Surrogate-model predictions

[ML-r2SCAN+rVV10] F-43m GaAs(110) on F-43m NdPdBi(110): separation work = 1.1 J/m²
[ML-r2SCAN+rVV10] Pm-3m TmTl(110) on R-3m Bi2Te2S(0001) (remark: this method failed a lab check: work of separation): separation work = 1.1 J/m²
[ML-r2SCAN+rVV10] cubic Na₂O(110) with a cubic KBr(110) overlayer: separation work = 0.5 J/m²
[ML-r2SCAN+rVV10] orthorhombic NbB(010) with a cubic Au(100) overlayer: separation work = 3.7 J/m²
[ML-r2SCAN+rVV10] tetragonal LaCuOS(001) with a cubic Ta(111) overlayer (remark: this method failed a lab check: work of separation): separation work = 3.5 J/m²
[ML-r2SCAN+rVV10] trigonal ZrS₂(0001) with an orthorhombic Ag₃PS₄(010) overlayer: separation work = 0.3 J/m²
[ML-r2SCAN+rVV10] tetragonal Mo₅Ge₃(110) with a monoclinic Nb₂Se₃(101̄) overlayer: separation work = 1.4 J/m²
[ML-r2SCAN+rVV10] monoclinic TaON(111̄) with a tetragonal CuAu(001) overlayer (remark: this method failed a lab check: work of separation): separation work = 2 J/m²
[ML-r2SCAN+rVV10] trigonal GaAsO₄(011̄2) with a cubic CaO(100) overlayer: separation work = 0.8 J/m²
[ML-r2SCAN+rVV10] cubic BN(110) with a tetragonal ZrO₂(100) overlayer: separation work = 2.4 J/m²
[ML-r2SCAN+rVV10] tetragonal K₂PdCl₄(201) with an orthorhombic GeS(001) overlayer: separation work = 0.4 J/m²
[ML-r2SCAN+rVV10] La(111) on top of OsO₂(110) (rutile type) (remark: this method has passed no lab check, and failed one on pairs that react): ideal work of separation (W_sep) = 4.4 J/m²